Compound & Space group & System & Functional & Remark & Result \\
\hline
PtLa5S4 & No. 139 & - & ML-r²SCAN+rVV10 & - & plasma frequency 3.4 eV \\
AlPt & No. 194 & (11-20) face & ML-RPBE & - & DFT-RPBE CO adsorption energy -0.8 eV \\
LaGaO3 (lanthanum gallium oxide) & No. 62 & O vacancy diffusion, ion charge: -2, path: the easiest & ML-HSE06 on a learned potential's paths & - & diffusion barrier 0.4 eV \\
BiRh2Te3 & P-3m1 & (10-11) surface & ML-r2SCAN & - & work function 4.6 eV \\
Zn6La2Te7Se2 & No. 117 & - & ML-r²SCAN+rVV10 & - & formation energy per atom -0.9 eV/atom \\
HgMg3In8Se16 & P-4m2 & - & ML-r2SCAN & - & electronic contribution to the dielectric constant from r2SCAN 7.5 \\
NaCo(SO4)Si·2H2O & No. 11 & - & ML-HSE06 & - & high-frequency dielectric constant 2.6 \\
CrLi5Br4Cl4 & No. 65 & - & ML-r²SCAN+U+rVV10 & - & hole effective mass mp* 2.2 mₑ \\
WMoCr2Al2O12 & No. 14 & - & ML-HSE06 & - & estimated band gap 2.3 eV \\
P-H glass (15 at.% H, balance P, 2.074 g/cc) & - & - & ML-r²SCAN+rVV10 & a learned potential made the glass & elastic modulus 50 GPa \\
Hf2Na6O7 & No. 2 & - & ML-r²SCAN+rVV10 & - & average electron effective mass 0.5 mₑ \\
TmKO2 & No. 166 & - & ML-r2SCAN & without LO-TO splitting & maximum zone-center phonon frequency (no LO-TO splitting) 495 1/cm \\
Mn2SrGeF10 & No. 140 & - & ML-HSE06 & - & formation energy per atom -3.0 eV/atom \\
YRh5 contact on silicon(111), with segregated Pt & - & - & ML-r2SCAN & - & interface energy E_int -3.2 J m⁻² \\
Po2Te & No. 151 & neutral Te monovacancy, Te-rich & ML-r2SCAN & - & formation enthalpy 1.2 eV \\
HfLaON glass (38.4 at.% Hf, 3.3 at.% La, 11.1 at.% O and 47.2 at.% N) & - & - & ML-r2SCAN & a learned potential made the glass & dielectric constant κ (static) 26 \\